Estimated by a model fitted to DFT

ML-estimated HSE06 run on 3C-SiC, Cl dopant on a C site next to a Ni dopant on a Si site (remark: shallow levels aren't counted) finished: transition level above valence band (+2/+1) = 0.57 eV
estimated HSE06 run on diamond cubic Si in Fd-3m, F on Si's site next to interstitial Si (remark: shallow levels aren't counted) finished: transition level above valence band (+1/0) = 0.77 eV
ML-predicted HSE06 run on theta-Al2O3, Si dopant on an O site next to a Zr dopant on an Al site finished: binding energy (positive if they attract) (Fermi level at mid-gap) = 0.43 eV
ML-estimated HSE06 run on monoclinic HfO2 in #14, Na dopant on a Hf site next to a Na dopant on a Hf site finished: binding energy (positive if they attract) (Na_Hf(-1) + Na_Hf(-1) → Na_Hf–Na_Hf(-2)) = 1.04 eV
ML-estimated HSE06 run on low quartz (SiO2), Br dopant on an O site next to interstitial H finished: binding energy (positive if they attract) (Br_O(+1) + H_i(-1) → Br_O–H_i(0)) = 2.78 eV